Properties predicted by machine learning for real and hypothetical materials:

With ML-HSE06 + spin-orbit coupling, we obtain for CdSe/Al0.875Ga0.125As0.9375Sb0.0625 on In0.75Al0.25As(001) (remark: this method failed a lab check) a valence-band offset (first layer minus the second layer) of -0.68 eV.
Calculations on the (011) surface of Sc2S3 in Immm (from the bulk band edges) with ML-r2SCAN+rVV10 yield an ionisation energy of 6.30 eV.
Calculations on TaGa3SbRu5 in Pmc21 with ML-DFT (r2SCAN) yield an estimated band gap Eg of 0.00 eV.
Calculations on Dy2 Ru2 Tm3(111) surface in #15 with ML-DFT (r2SCAN) yield a surface energy σ of 1.18 J/m^2.
With ML-r2SCAN+rVV10, we obtain for a-Hf0.88Y0.12O0.703N0.825 (remark: a learned potential made the glass) an energy of formation from the elements of -2.63 eV atom⁻¹.
With ML-DFT (r2SCAN), we obtain for an isolated Sn solute atom in Al in #194 a solution enthalpy referenced to the pure solute element of 1.09 eV.
With ML-r2SCAN+rVV10 with HSE06 band edges, we obtain for Fd-3m MgCu2(110)/R3m Sb2TeSe2(0001) (remark: this method failed a lab check) an Ec − EF at the interface of -0.19 eV.
With ML-DFT (r2SCAN), we obtain for Sr2La2O5 in Imm2 a conduction-band effective mass of 0.80 m_e.
Calculations on P0.9Mg0.1O1.05N0.26 on top of 4H-SiC with ML-r2SCAN with hybrid band edges (remark: a learned potential made the glass; this method failed a lab check) yield a CBO (insulator relative to the semiconductor) of 3.84 eV.
Calculations on K1 Nd1 Te3 Zn1 in #63 (temp. 300 K) with ML-r2SCAN+rVV10 yield a lattice thermal conductivity κl in the absence of isotopic disorder of 0.90 W m-1 K-1.
Calculations on a VAu2/AlGaN2(10-10) Schottky contact with ML-r2SCAN with HSE06 band edges (remark: this method failed a lab check) yield an Ec − EF at the interface of 1.68 eV.
Calculations on Al2O3 with a crystalline Hf3Zr metal gate, with 7 O/nm² at the interface with ML-DFT (r2SCAN) (remark: a learned potential made the glass) yield a work per unit area to separate the interface without relaxation of 2.35 J/m^2.
With ML-DFT (r2SCAN), we obtain for the Fe–Mo antisite pair in C1 Fe3 Mo3 in #227 (charge: 0) a formation energy of a pair of neighbouring anti-site defects of 0.84 eV.
With ML-DD-r2SCANH with spin-orbit coupling, we obtain for FeTcN3ClF5 in Pm an estimated band gap Eg of 4.62 eV.
Calculations on CoCu4Ge in P21/m with ML-DFT (r2SCAN) yield a bulk modulus of 153 GPa.
Calculations on amorphous Ge23As21S47Te9 with ML-r2SCAN with HSE06's shift (remark: a learned potential made the glass; this method failed a lab check) yield an estimated Tauc band gap of 1.51 eV.